triclinic LaTh3AsN4 [P1] by ML-DFT-HSE06 -> estimated least direct gap with spin-orbit coupling 1.41 eV
triclinic RbSeBr3 [P1] by ML-DFT-HSE06 -> estimated least direct gap with spin-orbit coupling 2.65 eV